Surrogate-model predictions

formula & symmetry & case & theory & result \\
\hline
α-quartz SiO2 & - & extra, interstitial K atom beside a Fe interstitial & ML-predicted HSE06 & neutral binding energy 1.26 eV \\
Ge-I & - & interstitial K with the Zn-on-Ge substitution as its nearest neighbour & ML-predicted HSE06 & energy lowering upon pairing, Zn_Ge(-2) + K_i(+1) → Zn_Ge–K_i(-1) 0.71 eV \\
bixbyite In2O3 & Ia-3 & Be substituting for In in the first coordination shell of a single F interstitial & ML-estimated HSE06 & binding energy (positive if they attract) (Be_In(0) + F_i(-1) → Be_In–F_i(-1)) 0.58 eV \\
zinc-blende GaAs & - & Ti-on-Ga substitution and the Te_As substitutional defect side by side & ML-HSE06 & binding energy of the complex formed via Te_As(+1) + Ti_Ga(+1) → Te_As–Ti_Ga(+2) -0.31 eV \\
wurtzite AlN & P63mc & Zn on the Al sublattice with Zn substituting for Al as its nearest neighbour & ML-predicted HSE06 & binding energy (positive if they attract) (Zn_Al(0) + Zn_Al(+1) → Zn_Al–Zn_Al(+1)) 0.19 eV \\
wurtzite GaN & P63mc & Zr_Ga substitutional defect next to an extra Cr atom between lattice sites & ML-predicted HSE06 & fixed-charge binding energy (q = +3) -0.78 eV \\
crystalline InGaZnO4, with Ga and Zn ordered in rows & - & complex of cadmium replacing an indium atom and substitutional silicon on the indium sublattice & ML-estimated HSE06 & binding energy of the pair in charge state 0 0.52 eV \\
hexagonal La2O3 & - & O interstitial beside an In_La substitution & ML-predicted HSE06 & binding energy of the complex formed via In_La(-2) + O_i(-2) → In_La–O_i(-4) 0.15 eV \\
zinc-blende ZnSe & - & Cl_Se-Mn_Zn complex & ML-estimated HSE06 & binding energy of the neutral pair 1.38 eV \\
wurtzite ZnO & - & vacant O site in the first coordination shell of a single C atom replacing O & estimated HSE06 & binding energy (positive if they attract) (C_O(0) + v_O(+1) → C_O–v_O(+1)) 1.01 eV \\
α-Al2O3 & - & one H atom in an interstitial position paired with substitutional Sn on the Al site at nearest-neighbour distance & surrogate HSE06 & binding energy of the complex formed via Sn_Al(+1) + H_i(-1) → Sn_Al–H_i(0) 1.74 eV \\
monoclinic Ga2O3 & - & Sc atom occupying a Ga site beside an Ag_Ga substitution & ML-HSE06 & fixed-charge binding energy for Ag_Ga(-2) + Sc_Ga(0) → Ag_Ga–Sc_Ga(-2) 0.09 eV \\
rutile GeO2 & - & F occupying one O site paired with interstitial Li at nearest-neighbour distance & ML-predicted HSE06 & binding energy in the neutral charge state -0.14 eV \\
tetragonal SrTiO3 & - & Li_Ti-F_i pair & surrogate HSE06 & complex binding energy with E_F at the host's own trapped hole's level 0.28 eV \\
diamond cubic Si & - & complex of a single F interstitial and an interstitial Cr atom at nearest-neighbour separation & ML-predicted HSE06 & energy lowering upon pairing, Cr_i(+1) + F_i(-1) → Cr_i–F_i(0) 1.06 eV \\
SiGe, ordered as zinc blende (the real alloy is random) & - & 1NN complex of the Ga-on-Si substitution with the Al-on-Si substitution & ML-HSE06 & binding energy (Fermi level at the conduction band's bottom) -0.31 eV \\